| Formula | Symmetry | System | Method | Remark | Result |
|---|---|---|---|---|---|
| Ba₂₁V₆O₂₆ | #139 | - | ML-r2SCAN, from the Fermi surface | - | average plasma frequency 1.12 eV |
| ZnS | #216 | Co in an interstitial position | an ML model of the study of a defect (r2SCAN, against HSE06's band edges) | further charges may be stable | ΔEf of the defect at midgap under optimal growth conditions for its formation 2.24 eV |
| P₆₁Se₂₀Te₁₉ glass | - | - | ML-r2SCAN with HSE06's shift | a learned potential made the glass; this method failed a lab check | estimated Tauc gap energy ET 0.93 eV |
| LuGaPd | P-62m | (11-21) surface | ML-r²SCAN | - | ΔE_ads(HCOO) at the r²SCAN level -3.48 eV |
| Al₃Sc(111) bonded to LiNbO₃(112̄0) | - | - | ML-r2SCAN+rVV10 | this method failed a lab check | interfacial work of separation 1.39 J/m2 |
| Ag₂TaXeF₁₁ | #1 | - | ML-r2SCAN+rVV10 | without LO-TO splitting | highest phonon wavenumber at q = 0 (without LO–TO splitting) 672 cm⁻¹ |
| SiSn₄O₁₀ | #2 | - | ML-TASK | - | estimated VBM–CBM gap 3.08 eV |
| MgCd3Te4 | Amm2 | - | ML-r2SCAN+rVV10 | - | isotropic average of the lattice thermal conductivity tensor at 300 K without isotopic disorder (phonon Boltzmann equation, r2SCAN meta-GGA) 4.0 W m⁻¹ K⁻¹ |
| a-Al₂O₃–Ru₃Mn interface, interfacial oxygen 4.5 nm⁻² | - | - | ML-r²SCAN | a learned potential made the glass | work of adhesion Wad for rigid separation 1.69 J/m2 |
| Li₃Ti₁₂Al | #194 | - | ML-r2SCAN, quasi-harmonic to first order | - | r²SCAN orientation-averaged coefficient of linear thermal expansion at 300 K 9.8 10⁻⁶/K |
| (011̄2)-oriented KAlCd₂Te₄ surface | #164 | - | ML-r2SCAN+rVV10 | - | surface energy σ 0.30 J/m2 |
| Ca4Sc8In3N3 | Cmcm | - | ML-r2SCAN+rVV10 | - | E_f -0.96 eV/atom |